Output of a DFT surrogate

[ML-DD-RSH-CAM] K3BP2 (C2/c), phosphorus vacancy (V_P) (remark: further charges may be stable): transition level above valence band (+1/0) = 2.42 eV
[ML-r2SCAN meta-GGA] LiTi9N6O4 (P2_1/m): energy of formation = -2.29 eV per atom
[ML-r2SCAN meta-GGA] La2Hg3 (Cmcm): plasma frequency = 2.98 eV
[ML-r2SCAN meta-GGA] Ti3Ni4Ga (P4/mmm): plasma frequency = 3.78 eV
[ML-HSE06 + SOC] Al0.8125Ga0.1875Sb/InAs0.5625P0.4375 on GaSb(001) (remark: this method failed a lab check): hole barrier from the first layer into the second = 0.37 eV
[ML-r2SCAN meta-GGA] TlCoVS3 (P21/m): mean electron mass = 3.7 electron masses
[ML-r2SCAN and r2SCAN+rVV10] KYP2S6 (P-1): electronic permittivity = 4.69
[ML-r2SCAN meta-GGA] Ti3Sc3N (Fd-3m): bulk modulus = 98 GPa
[ML-r2SCAN+rVV10] titanium(IV) sulfate (C2/m): mean electron mass = 2.9 electron masses
[an ML model of the study of adsorption in HSE06 (starting from r2SCAN's structures)] NiZnH (P4/mmm), (001) surface: adsorption energy of N by HSE06 = 0.30 eV
[ML-r2SCAN+rVV10] monolayer WSi2N4 on VSe2: unrelaxed work of separation = 0.31 J/m²
[ML-r2SCAN meta-GGA] LaHfN2(111) surface (Pmmn): surface energy = 1.40 J/m²
[ML-HSE06 + SOC] MgS–Al0.375Ga0.625As0.9375Sb0.0625 heterointerface, (001) orientation, at the in-plane lattice constant of GaAs (remark: this method failed a lab check): electron barrier from the first layer into the second = -0.16 eV
[ML-r2SCAN meta-GGA] Ti3Pd2Cu2As4 (Pm), copper–palladium anti-site defect pair, charge: 0: energy to exchange two nearby atoms = 0.09 eV
[ML-r2SCAN meta-GGA] a-SiO2/a-HfO2 interface with Dy–Y oxide interlayer (cation ratio 75:25) (remark: a learned potential made the glass; this method failed a lab check; the HfO2 is largely crystalline): threshold shift = -0.388 V
[ML-r2SCAN+U+rVV10] CaHfTiPtI10 (R-3): energy of formation = -1.01 eV per atom
[ML-r2SCAN meta-GGA] AgMoO3F(10-1) surface (P2_1/m), from the bulk band edges: ionization potential = 6.98 eV
[ML-r2SCAN+rVV10] Ca2SmSi2N5(101) surface (I-42d): surface energy = 1.89 J/m²
[ML-r2SCAN meta-GGA] YZn3 (P6_3/mmc), zinc–yttrium anti-site defect pair, charge: 0: energy to exchange two nearby atoms = 2.24 eV
[ML-r2SCAN with HSE06 band edges] Ni3Ge–diamond(111) interface (remark: this method failed a lab check): electron barrier = 4.32 eV
[ML-r2SCAN meta-GGA] a-SiYAlON (35.2 at.% Si, 4.1 at.% Y, 2.1 at.% Al, 16.4 at.% O and 42.2 at.% N) (remark: a learned potential made the glass): static dielectric constant = 9.1
[ML-r2SCAN+rVV10] CaSrI4(111) surface (P2_12_12_1): surface energy = 0.29 J/m²
[ML-r2SCAN+rVV10 with HSE06 band edges] bcc Cr(110)/cubic CdTe(100) contact (remark: this method failed a lab check): electron barrier = 0.41 eV
[an ML model of the study of adsorption in HSE06+D4 (starting from r2SCAN's structures)] Mg2ZnO3 (R3m), (01-12) surface: adsorption energy of H by HSE06+D4 = 0.51 eV
[ML-r2SCAN+rVV10] LaCuSnTe3 (Cmcm): hole mass = 0.60 m_e
[ML-r2SCAN+rVV10] Fm-3m Co2MnSn(111) on R-3c Al2O3(01-12) (remark: this method failed a lab check): work of separation = 1.69 J/m²
[an ML model of a dielectric-dependent hybrid + SOC] KSbO3–KNbO3 heterointerface, (001) orientation, at the in-plane lattice constant of PbTiO3 (remark: this method failed a lab check): electron barrier from the first layer into the second = 1.87 eV
[ML-HSE06 on a learned potential's paths] Sr4HfO6 (R-3c), V_Sr migration, ion charge: 2, path: the easiest: migration barrier = 1.48 eV
[ML-r2SCAN+rVV10 with HSE06 band edges] face-centered cubic Au(100)/tetragonal La2O2Te(101) contact (remark: this method failed a lab check): electron barrier = 2.32 eV
[ML-r2SCAN+rVV10] tetragonal Ta4N5(100) grown on orthorhombic GeAsSe(001) (remark: this method failed a lab check): work of separation = 1.25 J/m²
[ML-r2SCAN+rVV10] HfMn5 (F-43m): shear modulus = 80 GPa
[ML-HSE06 + SOC] In0.8125Ga0.1875P–Cd0.6875Mg0.3125S0.875Se0.125 heterointerface, (001) orientation, at the in-plane lattice constant of Hg0.25Mg0.75Se (remark: this method failed a lab check): hole barrier from the first layer into the second = 1.07 eV